## Mg6ZnSb2 (space group Immm)
ML-r2SCAN+rVV10 results
E_form: -0.3 eV per atom